Output of a DFT surrogate for possibly hypothetical materials:

Q: What does ML-r²SCAN+rVV10 give for As$_{3}$Ca$_{2}$Ir$_{2}$P$_{2}$ in C2/c?
A: The estimated VBM–CBM gap is 0.00 eV.

Q: What does ML-r²SCAN give for CaGa$_{2}$LaZn$_{2}$ in P$\bar{3}$m1?
A: The estimated VBM–CBM gap is 0.00 eV.